Approximate values: calculated results with some random noise added.

The lowest energy found relative to the nearest pair (charge -1, 3.56 Å apart) that approximate DFT (r2SCAN) assigns to a substitutional Al atom paired with a substitutional Si atom in cubic C (Fd-3m, cubic) is about -3.8 eV.
Next is a substitutional As atom paired with a substitutional C atom in Si, where approximate DFT (r2SCAN) puts the lowest energy found relative to the nearest pair (charge +1, 5.45 Å apart) at about -0.7 eV.
This section concerns Al substituting for Hf paired with Sr substituting for Hf in m-HfO2, whose lowest energy found relative to the nearest pair (charge -3, 4.54 Å apart) in approximate DFT (r2SCAN) is 0.4 eV.
Q: What is the approximate DFT (r2SCAN) lowest energy found relative to the nearest pair (charge +2, 4.98 Å apart) for F substituting for O paired with Nb substituting for Hf in m-HfO2? A: about -0.17 eV.
Q: What is the approximate DFT (r2SCAN) lowest energy found relative to the nearest pair (charge 0, 2.95 Å apart) for a substitutional Be atom paired with a substitutional S atom in cubic C (Fd-3m, cubic)? A: about 2.63 eV.
Property: lowest energy found relative to the nearest pair (charge 0, 2.89 Å apart); system: Be substituting for B paired with O substituting for N in h-BN (P6_3/mmc, hexagonal); approximate DFT (r2SCAN) value: about 1.38 eV.
According to approximate DFT (r2SCAN), the lowest energy found relative to the nearest pair (charge +1, 4.91 Å apart) for Y substituting for Zr paired with a missing O atom in monoclinic ZrO2 (P2_1/c, monoclinic) equals 0.16 eV.
Property: lowest energy found relative to the nearest pair (charge 0, 4.56 Å apart); system: Al substituting for Zn paired with Na substituting for Zn in ZnO; approximate DFT (r2SCAN) value: about -0.11 eV.
Approximate DFT (r2SCAN) predicts the lowest energy found relative to the nearest pair (charge +2, 4.57 Å apart) for F substituting for O paired with In substituting for Zn in ZnO to be about -0.08 eV.
The approximate DFT (r2SCAN) functional places the lowest energy found relative to the nearest pair (charge +1, 3.79 Å apart) for N substituting for O paired with a missing O atom in α-Al2O3 (R-3c, rhombohedral) at 0.69 eV.
In approximate DFT (r2SCAN), the lowest energy found relative to the nearest pair (charge -3, 4.5 Å apart) associated with Ca substituting for Ga paired with Li substituting for Ga in GaN is about -0.4 eV.
Note on Mg on Ga's site next to S on N's site in wurtzite GaN (P63mc): lowest energy found relative to the nearest pair (charge 0, 4.54 Å apart) with approximate DFT (r2SCAN) is about 0.38 eV.
We consider Ca substituting for Al paired with a missing O atom in sapphire (Al2O3), for which the approximate DFT (r2SCAN) lowest energy found relative to the nearest pair (charge +1, 3.56 Å apart) is about 1.5 eV.
Applied to B substituting for Si paired with P substituting for Si in β-Si3N4 (P6_3/m, hexagonal), approximate DFT (r2SCAN) gives the lowest energy found relative to the nearest pair (charge 0, 3.89 Å apart) as about 0.11 eV.
Approximate DFT (r2SCAN) lowest energy found relative to the nearest pair (charge -1, 4.52 Å apart) for a substitutional Ga atom paired with a substitutional Sn atom in Si: about -0.24 eV.
Method: approximate DFT (r2SCAN); property: lowest energy found relative to the nearest pair (charge -2, 4.17 Å apart); structure: Ga on Hf's site next to N on O's site in HfZrO4 (Pc, an ordered alloy); value: about 0.21 eV.
For reference, the approximate DFT (r2SCAN) lowest energy found relative to the nearest pair (charge 0, 4.08 Å apart) for Mg substituting for Ti paired with a missing O atom in rutile TiO2 (P4_2/mnm, tetragonal) (remark: sensitive to the host's soft mode) is about 0.43 eV.
